Surrogate-model predictions

wurtzite AlN (P63mc), S occupying one N site in the first coordination shell of P on the Al sublattice
functional: ML-HSE06
remark: shallow levels aren't counted
transition level above valence band (+1/-1): 4.3 eV

zinc-blende SiGe, Al-on-Ge substitution directly beside substitutional B on the Si site, an ordered alloy
functional: ML-predicted HSE06
remark: shallow levels aren't counted
ε(0/-2) above the valence band maximum: 0.17 eV

diamond cubic Si (Fd-3m), defect pair of interstitial beryllium and interstitial vanadium
functional: ML-HSE06
remark: shallow levels aren't counted
double donor level (+/2+) above Ev: 0.09 eV

zinc-blende InP (F-43m), Lu on In's site next to P on In's site
functional: ML-estimated HSE06
remark: shallow levels aren't counted
position of the +1/0 level above the VBM: 1.01 eV

m-HfO2, first-neighbour pair formed by the Lu-on-Hf substitution and Al substituting for Hf
functional: ML-predicted HSE06
remark: shallow levels aren't counted
thermodynamic 0/-2 level above the valence band: 1.43 eV

bixbyite Y2O3, nearest-neighbour configuration of the Y-on-O substitution and one Ni atom in an interstitial position
functional: estimated HSE06
remark: shallow levels aren't counted
transition level above valence band (-1/-2): 5.49 eV

quartz-type GeO2, Sb_Ge-Zn_Ge complex
functional: ML-predicted HSE06
remark: shallow levels aren't counted
ε(0/-1) − E_V: 1.86 eV

β-Si3N4, C_N-Mn_i pair
functional: surrogate HSE06
remark: shallow levels aren't counted
+2/+1 level, VBM-referenced: 1.49 eV